Estimates, from a fitted model

compound | ML-estimated static dielectric constant
CdZrO3, 19.8
SrSe$_{0.5}$O$_{0.5}$, 11.4
LaInSe$_3$, 21.4
BeP$_2$, 9.2
Cs3LiCl4, 7.3
GdTiNbO6, 31.4
RbSbO3, 8.6
ErNbCl$_8$, 6.1